Values estimated by a neural network for real and hypothetical materials (not simulated directly).

Mn2CoRu (No. 216) | ML-r2SCAN | reflectance at 633 nm: 58.3 %
SrMg3Zn2 (No. 139) | ML-r2SCAN | reflectance at 633 nm: 76.9 %
Sr3Ni3Bi2S6O6 (I4mm) | ML-r2SCAN+U | reflectance at 633 nm: 26.3 %
Ca3NiAg2 (Immm) | ML-r2SCAN | reflectance at 633 nm: 65.6 %
Y4Na2AsSe (No. 10) | ML-r2SCAN+rVV10 | reflectance at 633 nm: 38.7 %
Y3MnZn2Sn3 (No. 189) | ML-r2SCAN | reflectance at 633 nm: 50.5 %
Sr3Pd4Al2 (No. 12) | ML-r2SCAN | reflectance at 633 nm: 62.6 %
WInSi (No. 43) | ML-r2SCAN | reflectance at 633 nm: 47.2 %
Ge3Rh2Ir3 (C2) | ML-r2SCAN | reflectance at 633 nm: 54.2 %
Y5Pt2In (No. 166) | ML-r2SCAN | reflectance at 633 nm: 54.1 %
Ir4Ge5 (No. 11) | ML-r2SCAN | reflectance at 633 nm: 46.0 %
Ba2Rh15Pd2 (No. 166) | ML-r2SCAN | reflectance at 633 nm: 70.3 %
NbTi3Tm2C2 (No. 123) | ML-r2SCAN | reflectance at 633 nm: 48.1 %
Ti3AlHf2 (P63/mmc) | ML-r2SCAN | reflectance at 633 nm: 57.1 %
Tb7Zr2Sc10Ni7 (P-421m) | ML-r2SCAN | reflectance at 633 nm: 54.1 %
Nd8Al9Ga3Rh8 (No. 12) | ML-r2SCAN | reflectance at 633 nm: 52.8 %